Surrogate-model predictions

Calculations on Fm-3m Pt(111) on Pnma Sr3GeO(010) with surrogate r2SCAN+rVV10 (remark: this method failed a lab check: work of separation) yield a work of separation of 2.16 J/m².